{"formula": "GaAs0.375P0.625/In0.25Al0.75As0.1875P0.8125 on GaAs(001)", "xc": "ML-HSE06 + spin-orbit coupling", "estimated energy gap of In0.25Al0.75As0.1875P0.8125 [eV]": 2.03}
{"formula": "In0.625Al0.25Ga0.125P/CdTe on GaAs(110)", "xc": "ML-HSE06 + spin-orbit coupling", "estimated energy gap of CdTe [eV]": 0.583}
{"formula": "In0.1875Al0.375Ga0.4375As–GaAs heterointerface grown on InP(110)", "xc": "ML-HSE06 + spin-orbit coupling", "estimated energy gap of GaAs [eV]": 0.548}
{"formula": "Ga0.8125In0.1875As–In0.0625Al0.9375As0.3125P0.6875 heterointerface grown on Ge(110)", "xc": "ML-HSE06 + spin-orbit coupling", "estimated energy gap of In0.0625Al0.9375As0.3125P0.6875 [eV]": 2.01}
{"formula": "Al0.9375Ga0.0625As/Al0.6875Ga0.3125As0.875P0.125 on InP(001)", "xc": "ML-HSE06 + spin-orbit coupling", "estimated energy gap of Al0.6875Ga0.3125As0.875P0.125 [eV]": 1.52}
{"formula": "GaAs/Al0.625Ga0.375As0.5625P0.4375 on InP(001)", "xc": "ML-HSE06 + spin-orbit coupling", "estimated energy gap of Al0.625Ga0.375As0.5625P0.4375 [eV]": 1.42}
{"formula": "In0.5Al0.0625Ga0.4375As–Al0.4375Ga0.5625As0.8125P0.1875 heterointerface grown on InP(001)", "xc": "ML-HSE06 + spin-orbit coupling", "estimated energy gap of Al0.4375Ga0.5625As0.8125P0.1875 [eV]": 1.35}
{"formula": "Si–In0.3125Ga0.6875As0.9375P0.0625 heterointerface grown on GaAs(001)", "xc": "ML-HSE06 + spin-orbit coupling", "estimated energy gap of In0.3125Ga0.6875As0.9375P0.0625 [eV]": 0.92}